crystal & functional & remark & work of separation [J/m^2] \\
\hline
two-layer SnTe slab & ML-r2SCAN+rVV10 & this method failed a lab check & 0.387 \\
bilayer Hf2AsS2 & ML-r2SCAN+rVV10 & this method failed a lab check & 0.328 \\
bilayer AlO(OH) & ML-r2SCAN+rVV10 & this method failed a lab check & 0.931 \\
two-layer Hf$_2$PSe$_2$ slab & ML-r2SCAN+rVV10 & this method failed a lab check & 0.340 \\